Neural-network predictions for possibly hypothetical materials (not calculations):

ML-r²SCAN+rVV10 predicts that a (010)-oriented Sc3AsP2 surface in C2/m has a work function of 4.43 eV.

ML-r²SCAN+rVV10 predicts that a (101)-oriented Zn9In3Ga surface in I4/mmm has a work function of 4.23 eV.

ML-r²SCAN gives the (011) surface of TaRhSc in Pnma a work function of 3.45 eV.

ML-r²SCAN gives a (001)-oriented Mg2Co3Ni3Ge4 surface in Immm a work function of 4.10 eV.